These calculated values have been blurred a little, so none is exact

approximate HSE06 hybrid DFT predicts that P incorporated on the Si sublattice adjacent to an interstitial F atom (P_Si–F_i) in zincblende Si0.5Ge0.5 (chemically ordered alloy) (remark: P_Si–F_i(+2) can rearrange into a lower defect) has a (2+/0) level relative to the valence band maximum of -0.08 eV.
approximate HSE06 hybrid DFT predicts that Mg incorporated on the Al sublattice adjacent to an O monovacancy (Mg_Al–V_O) in rhombohedral perovskite LaAlO3 has a (2+/+) level relative to the valence band maximum of -0.05 eV.
approximate HSE06 hybrid DFT gives N incorporated on the O sublattice adjacent to an interstitial Li atom (N_O–Li_i) in ZnO a (+/0) level relative to the valence band maximum of 0.89 eV.
approximate HSE06 hybrid DFT gives Be incorporated on the Al sublattice adjacent to an Al monovacancy (Be_Al–V_Al) in AlN (remark: Be_Al–v_Al can rearrange into a lower defect) a (-/2-) level relative to the valence band maximum of 2.47 eV.
approximate HSE06 hybrid DFT predicts that a Pt substitutional adjacent to a Sn substitutional (Pt_Si–Sn_Si) in Si has a (+/0) level relative to the valence band maximum of 0.39 eV.
approximate HSE06 hybrid DFT predicts that an O interstitial adjacent to an O interstitial (O_i–O_i) in alpha-Al2O3 has a (2+/+) level relative to the valence band maximum of 0.9 eV.
approximate HSE06 hybrid DFT gives Ge incorporated on the Zr sublattice adjacent to N incorporated on the O sublattice (Ge_Zr–N_O) in baddeleyite (ZrO2) (remark: the host may rearrange around Ge_Zr–N_O(+7); Ge_Zr–N_O(+7) may not be converged; Ge_Zr–N_O(+5) has rearranged away from the named sites) a (7+/5+) level relative to the valence band maximum of 0.32 eV.
approximate HSE06 hybrid DFT gives an In monovacancy (V_In) in bixbyite In2O3 [Ia-3] (remark: v_In(+2) can rearrange into a lower defect; the host may rearrange around v_In(+2); the host may rearrange around v_In(+1)) a (2+/+) level relative to the valence band maximum of 0.94 eV.
approximate HSE06 hybrid DFT gives Si incorporated on the Hf sublattice adjacent to Ta incorporated on the Hf sublattice (Si_Hf–Ta_Hf) in HfO2 [Pca2_1] (remark: some electrons of Si_Hf–Ta_Hf(-4) may be the host's own; the host may rearrange around Si_Hf–Ta_Hf(-4)) a (2-/4-) level relative to the valence band maximum of 5.92 eV.
approximate HSE06 hybrid DFT gives N on O's site next to a vacancy of La in hexagonal La2O3 [P-3m1] (remark: N_O–v_La(+4) may not be converged) a (4+/2+) level relative to the valence band maximum of 1.84 eV.